Output of a DFT surrogate for known or invented materials (not simulated directly)

Compound	Symmetry	Method	Hole effective mass [mₑ]
C2H10F10Br2Np2	C2/c	ML-r2SCAN+rVV10	35